Read every value below as a machine-learned estimate of what the stated method would give, not as a calculation or measurement. Some random noise has been added.

For an interface between Lu3Si5 (AlB2 type with ordered vacancies) and Si(111) containing carbon occupying one Si site (remark: an idealized interface), ML-DFT (r2SCAN) gives the interfacial dopant segregation energy as 0.7 eV.
ML-DFT (r2SCAN) predicts the dopant segregation energy (best interface site relative to the semiconductor interior, negative if the interface is preferred) for the amorphous Sc0.9Si0.1O1.55/Ge(100) interface with an extra sodium atom between lattice sites (remark: an idealized interface; a learned potential made the glass) to be -3.73 eV.
Using ML-DFT (r2SCAN), we find that the interfacial segregation energy (energy at the preferred interface site, taking the semiconductor interior as zero) for hafnium at an interstitial site at an interface site in the LaGe/Si(100) stack (remark: an idealized interface) is -2.3 eV.
Based on ML-DFT (r2SCAN), the best-site segregation energy for the N_Ge substitutional defect at the buried interface of Hf5Si3 (Mn5Si3 type)-covered Ge(111) (remark: an idealized interface) is estimated at -4.8 eV.
The best-site segregation energy (interface minus semiconductor interior) obtained with ML-DFT (r2SCAN) for the P_Ge substitutional defect at the buried interface of ZrGe-covered Ge(100) (remark: an idealized interface) is -1.4 eV.
For the nitrogen interstitial at the NiGe/Si(110) interface (remark: an idealized interface), we find the ML-DFT (r2SCAN) minimum segregation energy (interface minus semiconductor interior, at the most favourable site) to be -2.0 eV.
Evaluating the interface segregation energy for an extra boron atom between lattice sites sitting between the Re (hcp) film and the Si(111) surface (remark: an idealized interface) with ML-DFT (r2SCAN) gives about -3.7 eV.
The ML-DFT (r2SCAN) number for the segregation energy (minimum dopant energy over interface sites minus its energy within the semiconductor) of an extra niobium atom between lattice sites at the buried interface of CuAl-covered Si(100) (remark: an idealized interface) is -1.4 eV.
If you need the best-site segregation energy for the oxygen interstitial at the interface that Si(111) forms with Yb3Ge5 (AlB2 type with ordered vacancies) (remark: an idealized interface), ML-DFT (r2SCAN) gives -1.8 eV.
